Within ML-r²SCAN with HSE06 band edges, the point defect Te(Bi) in orthorhombic Bi2O3 (Pccn) (remark: further charges may be stable) is found to have a transition level above valence band (+1/0) of 2.8 eV.
Within ML-DD-RSH-CAM, the point defect Sc(i) in monoclinic Al2Sc4O9 (P2_1/c) (remark: further charges may be stable) is found to have a transition level above valence band (+1/0) of 6.7 eV.
Within ML-hybrid DFT (HSE06), the point defect V(Ga) in tetragonal GaZn2AgSe4 (I-42m) (remark: further charges may be stable) is found to have a transition level above valence band (+1/0) of 0.5 eV.
The point defect Al(i) in cubic ordered In1.5Al0.5O3 (Ia-3) was studied in ML-hybrid DFT (HSE06) (remark: further charges may be stable), where its transition level above valence band (+1/0) equals 3.1 eV.
The point defect V(Se) in orthorhombic Mg2GeSe4 (Pnma) was studied in ML-hybrid DFT (HSE06) (remark: further charges may be stable), where its transition level above valence band (+1/0) equals 0.8 eV.
Within ML-hybrid DFT (HSE06), Cd on Ag's site in Ag3BO3 (R-3c) (remark: further charges may be stable) is found to have a transition level above valence band (+1/0) of 2.0 eV.
The point defect Si(Ga) in trigonal SnGaBaH (P3m1) was studied in ML-hybrid DFT (HSE06) (remark: further charges may be stable), where its transition level above valence band (+1/0) equals 0.8 eV.
The point defect P(Al) in monoclinic AlPO4 (C2/m) was studied in ML-r²SCAN with HSE06 band edges (remark: further charges may be stable), where its transition level above valence band (+1/0) equals 3.7 eV.